Properties predicted by machine learning for known or invented materials

NbMoC2 in #123 | ML-r2SCAN meta-GGA | rigidity modulus 206 GPa
Pnma Ca2Si(100) on P-6c2 BaTiSi3O9(0001) | ML-r²SCAN+rVV10 with HSE06 band edges | valence band lineup (Ca2Si measured from BaTiSi3O9) 4.0 eV